Neural-network predictions for known or invented materials (not simulated directly):

Zn$_{4}$(P$_{2}$Se$_{6}$)$_{3}$ in C2/m by ML-r2SCAN and r2SCAN+rVV10 → high-frequency dielectric constant 6.48